Neural-network predictions for known or invented materials (not first-principles results):

When an isolated Ga solute atom in Mo is calculated with ML-r2SCAN, the solution enthalpy referenced to the pure solute element is -0.22 eV. We ran ML-r2SCAN on an isolated Nb solute atom in Cr (No. 229) and found that its solution enthalpy referenced to the pure solute element is 0.77 eV.